Task: estimate the ML-DFT (r2SCAN) result for FeNiPb6S8 (Fdd2) (remark: without LO-TO splitting).
Answer: maximum zone-center phonon frequency (no LO-TO splitting) 321 cm⁻¹

Q: What does an ML model of the study of adsorption in HSE06 (starting from r²SCAN+rVV10's structures) give for the (101) surface of Sc2SeS2 (Fddd)?
A: The CO adsorption energy (HSE06) is -0.51 eV.